Source of all values: a machine-learned model estimating the named method's output, not calculations or measurements. Some random noise has been added.

Within surrogate HSE06, the binding energy (cost of moving the two defects far apart, all species neutral) for one Zn atom in an interstitial position and substitutional Sr on the Ge site in adjacent positions in the germanium lattice comes to about 2.75 eV.
The entry for Al at an interstitial site trapped by a vacancy with two Ge on neighbouring lattice sites in silicon (remark: all defects neutral) records the surrogate HSE06 binding energy of the added interstitial as 5.80 eV.
Question: For SiGe (F-43m) containing interstitial H and the Sc_Ge substitutional defect as nearest neighbours, what is the defect binding energy (pair and separate parts all uncharged, positive means bound) in surrogate HSE06? Answer: 1.95 eV.
The interstitial trapping energy (energy before capture minus energy after, neutral charge states throughout) obtained with surrogate HSE06 for the complex formed when an interstitial Pt atom joins a vacancy with two Zn on neighbouring lattice sites in germanium is about 3.16 eV.
The surrogate HSE06 value of the total binding energy (fully separated minus clustered, neutral charge states throughout) for a dopant-vacancy complex of composition ZnN2V in Si (Fd-3m) is 6.53 eV.
The surrogate HSE06 functional places the defect-defect binding energy for Re on the Ge sublattice with a single N interstitial as its nearest neighbour in SiGe (F-43m) (remark: all defects neutral) at 2.1 eV.
